# Neural-network predictions for known or invented materials

When Sr(001) bonded to corundum-structured Al2O3(01−12) is calculated with ML-r2SCAN+rVV10 (remark: this method failed a lab check), the work of separation (WoS) is 1.15 J/m^2.
We ran ML-r2SCAN+rVV10 on Se24H34O2Mo2 (space group P-1) and found that its average electron effective mass is 4.1 mₑ.
When the (112) surface of TiFeSb (space group Pnma) is calculated with ML-r2SCAN+rVV10, the surface energy σ is 1.31 J/m^2.
We ran ML-r2SCAN+U on As6 Mn1 O24 Ta3 (space group P1) and found that its hole effective mass is 17.7 mₑ.
We ran ML-r²SCAN on Zn12Sn (space group I4/mmm) (remark: without LO-TO splitting) and found that its maximum zone-center phonon frequency (no LO-TO splitting) is 223 cm^-1.
We ran ML-r²SCAN on a film of Nb3Cu on a-SiO2 (remark: a learned potential made the glass; this method failed a lab check) and found that its EWF is 4.00 eV.
When Cl1 Dy1 O4 W1 (space group C2/m) is calculated with ML-r²SCAN, the hole effective mass is 1.66 mₑ.
When Na2PtO2(010) (Immm) on top of Cu2HgGeS4(110) (I-42m) is calculated with ML-r2SCAN+rVV10 with HSE06 band edges, the valence band discontinuity ΔEv (positive if higher in Na2PtO2) is -0.16 eV.
When the (015) surface plane of ordered Ba0.75Sr0.25 (space group Immm) is calculated with ML-r²SCAN, the surface energy σ is 0.32 J/m^2.
When Pm-3m CsCl(110) on P-1 Ca2V2O7(001) is calculated with ML-r2SCAN+rVV10 with HSE06 band edges, the valence band discontinuity ΔEv (positive if higher in CsCl) is 0.31 eV.
When Al1 Fe2 Mn1 Se8 (space group C2) is calculated with ML-HSE06, the shear modulus of elasticity is 12.4 GPa.
When amorphous As37Ge33Ta30 is calculated with ML-r2SCAN+rVV10 (remark: a learned potential made the glass), the energy of formation is -0.11 eV atom⁻¹.
When BaCuTeF (space group P4/nmm) is calculated with ML-r²SCAN, the average electron effective mass is 0.45 mₑ.
When substitutional Co on the P site (Co_{P}) in Ag1 Bi1 P2 S6 (space group P21) (in the growth that favours it most) is calculated with ML-r2SCAN+rVV10 with HSE06 band edges (remark: further charges may be stable), the defect formation energy E^f for a mid-gap Fermi level is 1.25 eV.
When B1 Fe1 H2 O6 P1 (space group P3221) is calculated with ML-HSE06, the high-frequency dielectric constant is 2.69.
When tantalum-tungsten-boron metallic glass (53 at.% Ta, 29 at.% W and 18 at.% B) is calculated with ML-r²SCAN (remark: a learned potential made the glass), the energy of formation is 0.03 eV atom⁻¹.
We ran ML-r²SCAN on the (110) surface of Li2InPb (space group F-43m) and found that its work function Φ is 3.93 eV.
When the interface of Zn0.9375Mg0.0625O with Ga0.75In0.25N on a (0001) AlN substrate is calculated with ML-HSE06 with spin–orbit coupling (remark: this method failed a lab check), the valence band discontinuity ΔEv (positive if higher in Mg0.0625Zn0.9375O) is -0.25 eV.
We ran ML-r²SCAN on In3 Ir4 Ti1 (space group Im-3m) and found that its compression modulus is 212 GPa.
We ran ML-HSE06 with spin–orbit coupling on GaN/In0.5Ga0.5Sb on Al0.375Ga0.625N(0001) (remark: this method failed a lab check) and found that its conduction band discontinuity ΔEc (positive if higher in In0.5Ga0.5Sb) is -0.48 eV.
We ran ML-r2SCAN+rVV10 with HSE06 band edges on Pd(001) bonded to ZnTiO3(10−14) and found that its electron barrier height is 1.86 eV.
We ran an ML model of a learned potential on a-Si25.1Mg11.3Sc5.4O34.9N23.2 and found that its dens. is 2.90 g/cm3.
When Ag1 Al1 O3 Zn1 (space group P21) is calculated with ML-r²SCAN (remark: without LO-TO splitting), the maximum zone-center phonon frequency (no LO-TO splitting) is 794 cm^-1.
When At7 C8 F3 O6 Pb1 S1 (space group P-1) is calculated with ML-r2SCAN+rVV10, the ΔEf is -0.57 eV atom⁻¹.